double perovskite Ba2ZnUO6, interstitial zinc (Zn_i) diffusion, ion charge: 2, path: the easiest
functional: ML-HSE06 on a learned potential's paths
diffusion barrier: 0.43 eV

amorphous Al51As49 oxynitride with 26% N
functional: ML-DFT (r2SCAN)
remark: a learned potential made the glass
formation energy per atom (ΔE_f): -2.08 eV atom⁻¹